These calculated values have been blurred a little, so none is exact

Compound & Space group & Case & Method & Remark & Result \\
\hline
β-Si3N4 & P63/m & C on N's site next to O on N's site & approximate DFT-HSE06 & C_N–O_N(-1) has rearranged away from the named sites; the host may rearrange around C_N–O_N(-1); the host may rearrange around O_N(0) & binding energy of the complex (positive means attraction) for (C$_{N}$–O$_{N}$)$^{-1}$ formed from C$_{N}^{-1}$ + O$_{N}^{0}$ 0.59 eV \\
ZnTe & F-43m & N on Te's site next to interstitial H & approximate DFT-HSE06 & - & binding energy of the complex (positive means attraction) for (N$_{Te}$–H$_{i}$)$^{0}$ formed from N$_{Te}^{-1}$ + H$_{i}^{+1}$ 2.46 eV \\
3C-SiC & F-43m & C on Si's site next to interstitial H & approximate DFT-HSE06 & - & binding energy of the complex (positive means attraction) for (C$_{Si}$–H$_{i}$)$^{+1}$ formed from C$_{Si}^{0}$ + H$_{i}^{+1}$ 1.51 eV \\
alpha-Al2O3 & R-3c & N on O's site next to a vacancy of Al & approximate DFT-HSE06 & N_O–v_Al(+1) can rearrange into a lower defect; N_O–v_Al can rearrange into a lower defect; v_Al can rearrange into a lower defect & binding energy of the complex (positive means attraction) for (N$_{O}$–Vac$_{Al}$)$^{+1}$ formed from N$_{O}^{+1}$ + Vac$_{Al}^{0}$ 5.21 eV \\
wurtzite GaN & P63mc & C on Ga's site next to Mn on Ga's site & approximate DFT-HSE06 & - & binding energy of the complex (positive means attraction) for (C$_{Ga}$–Mn$_{Ga}$)$^{+3}$ formed from C$_{Ga}^{+1}$ + Mn$_{Ga}^{+2}$ 0.2 eV \\
zinc-blende Si$_{0.5}$Ge$_{0.5}$ & - & O interstitial paired with a C-on-Si substitution (O$_{i}$–C$_{Si}$), alloy in an ordered configuration & approximate DFT-HSE06 & C_Si–O_i(0) can rearrange into a lower defect; C_Si(0) can rearrange into a lower defect & binding energy of the complex (positive means attraction) for neutral pair from neutral constituents 0.73 eV \\
ZB GaAs & - & Ga vacancy defect paired with a Zn-on-Ga substitution (VGa–ZnGa) & approximate DFT-HSE06 & Zn_Ga–v_Ga can rearrange into a lower defect; v_Ga can rearrange into a lower defect & binding energy of the complex (positive means attraction) for (Zn$_{Ga}$–Vac$_{Ga}$)$^{-2}$ formed from Zn$_{Ga}^{-1}$ + Vac$_{Ga}^{-1}$ -0.17 eV \\
MgO & Fm-3m & Al on Mg's site next to Ti on Mg's site & approximate DFT-HSE06 & - & binding energy of the complex (positive means attraction) for neutral pair from neutral constituents -0.21 eV \\
diamond cubic Si & Fd$\bar{3}$m, no. 227 & C at a substitutional site paired with As at a substitutional site (CSi–AsSi) & approximate DFT-HSE06 & - & binding energy of the complex (positive means attraction) for Fermi level at the valence band maximum -0.43 eV \\
monoclinic HfO$_2$ & - & Cu interstitial paired with a S-on-O substitution (Cu$_{i}$–S$_{O}$) & approximate DFT-HSE06 & a level of S_O–Cu_i may be missing & binding energy of the complex (positive means attraction) for (S$_{O}$–Cu$_{i}$)$^{+2}$ formed from S$_{O}^{0}$ + Cu$_{i}^{+2}$ 0.6 eV \\
wurtzite AlN & P6$_3$mc, no. 186 & N vacancy defect paired with a Be-on-Al substitution (VN–BeAl) & approximate DFT-HSE06 & - & binding energy of the complex (positive means attraction) for neutral pair from neutral constituents 4.87 eV \\
CuAu-I ordered In$_{0.5}$Ga$_{0.5}$As & - & In vacancy defect paired with a Be-on-Ga substitution (VIn–BeGa), alloy in an ordered configuration & approximate DFT-HSE06 & Be_Ga–v_In(0) can rearrange into a lower defect; the host may rearrange around Be_Ga–v_In(0); Be_Ga–v_In can rearrange into a lower defect; v_In can rearrange into a lower defect & binding energy of the complex (positive means attraction) for neutral pair from neutral constituents 0.87 eV \\
zinc-blende InP & F$\bar{4}$3m, no. 216 & S-on-P substitution paired with an O-on-P substitution (SP–OP) & approximate DFT-HSE06 & - & binding energy of the complex (positive means attraction) for (O$_{P}$–S$_{P}$)$^{+2}$ formed from O$_{P}^{+1}$ + S$_{P}^{+1}$ -0.42 eV \\
monoclinic InGaZnO$_4$ & P2/m, no. 10 & Ga vacancy defect paired with an Al-on-Ga substitution (VGa–AlGa), alloy in an ordered configuration & approximate DFT-HSE06 & the host may rearrange around Al_Ga–v_Ga(0); Al_Ga–v_Ga can rearrange into a lower defect; the host may rearrange around v_Ga(0); v_Ga can rearrange into a lower defect & binding energy of the complex (positive means attraction) for neutral pair from neutral constituents -0.02 eV \\
zinc-blende ZnS & - & H interstitial paired with a Na-on-Zn substitution (H$_{i}$–Na$_{Zn}$) & approximate DFT-HSE06 & - & binding energy of the complex (positive means attraction) for (Na$_{Zn}$–H$_{i}$)$^{-2}$ formed from Na$_{Zn}^{-1}$ + H$_{i}^{-1}$ 0.34 eV \\
β-Ga2O3 & C2/m & Ti on Ga's site next to Zn on Ga's site & approximate DFT-HSE06 & - & binding energy of the complex (positive means attraction) for (Ti$_{Ga}$–Zn$_{Ga}$)$^{-1}$ formed from Ti$_{Ga}^{0}$ + Zn$_{Ga}^{-1}$ 0.06 eV \\
monoclinic ZrO2 & P21/c & vacancy of O next to interstitial H & approximate DFT-HSE06 & the atom fills the vacancy & binding energy of the complex (positive means attraction) for (Vac$_{O}$–H$_{i}$)$^{0}$ formed from Vac$_{O}^{+1}$ + H$_{i}^{-1}$ 1.46 eV \\
alpha-quartz SiO2 & P3221 & Zr on Si's site next to interstitial Na & approximate DFT-HSE06 & the host may rearrange around Zr_Si–Na_i(-1); the host may rearrange around Na_i(-1) & binding energy of the complex (positive means attraction) for (Zr$_{Si}$–Na$_{i}$)$^{-1}$ formed from Zr$_{Si}^{0}$ + Na$_{i}^{-1}$ 0.5 eV \\
monoclinic ordered Hf$_{0.5}$Zr$_{0.5}$O$_2$ & Pc, no. 7 & Ta-on-Hf substitution paired with an Al-on-Zr substitution (TaHf–AlZr), alloy in an ordered configuration & approximate DFT-HSE06 & some electrons of Al_Zr–Ta_Hf(-5) may be the host's own; Al_Zr–Ta_Hf(-5) may not be converged; some electrons of Ta_Hf(-4) may be the host's own & binding energy of the complex (positive means attraction) for Fermi level at the conduction band minimum -0.18 eV \\
tetragonal ZrSiO$_4$ & I4$_1$/amd, no. 141 & N-on-O substitution paired with a La-on-Zr substitution (NO–LaZr) & approximate DFT-HSE06 & - & binding energy of the complex (positive means attraction) for (La$_{Zr}$–N$_{O}$)$^{-1}$ formed from La$_{Zr}^{-1}$ + N$_{O}^{0}$ -0.44 eV \\
zircon-type HfSiO$_4$ & - & H interstitial paired with antisite Si on the Hf sublattice (H$_{i}$–Si$_{Hf}$) & approximate DFT-HSE06 & - & binding energy of the complex (positive means attraction) for (Si$_{Hf}$–H$_{i}$)$^{+1}$ formed from Si$_{Hf}^{0}$ + H$_{i}^{+1}$ 1.15 eV \\
Cu2O & Pn-3m & Zn on Cu's site next to interstitial H & approximate DFT-HSE06 & - & binding energy of the complex (positive means attraction) for (Zn$_{Cu}$–H$_{i}$)$^{0}$ formed from Zn$_{Cu}^{0}$ + H$_{i}^{0}$ 1.32 eV \\
wurtzite ZnO & - & O vacancy defect paired with a Cl-on-O substitution (VO–ClO) & approximate DFT-HSE06 & - & binding energy of the complex (positive means attraction) for (Cl$_{O}$–Vac$_{O}$)$^{+3}$ formed from Cl$_{O}^{+1}$ + Vac$_{O}^{+2}$ -0.66 eV \\
hexagonal La2O3 & P-3m1 & Ge on La's site next to interstitial H & approximate DFT-HSE06 & - & binding energy of the complex (positive means attraction) for (Ge$_{La}$–H$_{i}$)$^{+2}$ formed from Ge$_{La}^{+1}$ + H$_{i}^{+1}$ 0.79 eV \\
tetragonal SrTiO$_3$ & I4/mcm, no. 140 & Sr vacancy defect paired with an O vacancy defect (VSr–VO) & approximate DFT-HSE06 & sensitive to the host's soft mode; the perfect host can distort, which the reference lacks & binding energy of the complex (positive means attraction) for (Vac$_{O}$–Vac$_{Sr}$)$^{0}$ formed from Vac$_{O}^{+2}$ + Vac$_{Sr}^{-2}$ -0.26 eV \\
diamond (C) & - & Be at a substitutional site paired with B at a substitutional site (BeC–BC) & approximate DFT-HSE06 & - & binding energy of the complex (positive means attraction) for Fermi level at the conduction band minimum -4.19 eV \\